Predictions of a model fitted to DFT for possibly hypothetical materials:

We ran ML-r²SCAN+rVV10 on a-Zr18Hf6.8La6.5Nb2.7O66 (remark: a learned potential made the glass) and found that its elastic modulus (E) is 122 GPa.
When a-Ta19.8Zr10.2O70 is calculated with ML-r²SCAN+rVV10 (remark: a learned potential made the glass), the elastic modulus (E) is 104 GPa.
We ran ML-r²SCAN+rVV10 on a-Zr27.9Ti4Al1.7O66.4 (remark: a learned potential made the glass) and found that its elastic modulus (E) is 140 GPa.
When amorphous Ga15Ge29Se39In17 is calculated with ML-r²SCAN+rVV10 (remark: a learned potential made the glass), the elastic modulus (E) is 44.1 GPa.
When amorphous antimony-tellurium-selenium-sulfur (48 at.% Sb, 18 at.% Te, 19 at.% Se and 15 at.% S) is calculated with ML-r²SCAN+rVV10 (remark: a learned potential made the glass), the elastic modulus (E) is 21.5 GPa.
When amorphous germanium-antimony-selenium (13 at.% Ge, 23 at.% Sb and 64 at.% Se) is calculated with ML-r²SCAN+rVV10 (remark: a learned potential made the glass), the elastic modulus (E) is 16.9 GPa.
We ran ML-r2SCAN on iron-tantalum-silicon-phosphorus metallic glass (74 at.% Fe, 4 at.% Ta, 8 at.% Si and 14 at.% P) (remark: a learned potential made the glass; the modulus is about 15% above a fully relaxed glass's) and found that its elastic modulus (E) is 154 GPa.
When amorphous La52Hf48 oxynitride with 17% N is calculated with ML-r²SCAN+rVV10 (remark: a learned potential made the glass), the elastic modulus (E) is 101 GPa.
When amorphous germanium-antimony-selenium (31 at.% Ge, 38 at.% Sb and 31 at.% Se) is calculated with ML-r²SCAN+rVV10 (remark: a learned potential made the glass), the elastic modulus (E) is 32.7 GPa.
When amorphous germanium-tellurium-selenium (8 at.% Ge, 8 at.% Te and 84 at.% Se) is calculated with ML-r²SCAN+rVV10 (remark: a learned potential made the glass), the elastic modulus (E) is 12.7 GPa.
When a-Hf25.5Si3.6Zr2.3Ta1.7O66.9 is calculated with ML-r²SCAN+rVV10 (remark: a learned potential made the glass), the elastic modulus (E) is 137 GPa.
When iron-nickel-boron metallic glass (65 at.% Fe, 16 at.% Ni and 19 at.% B) is calculated with ML-r2SCAN (remark: a learned potential made the glass; the modulus is about 15% above a fully relaxed glass's), the elastic modulus (E) is 165 GPa.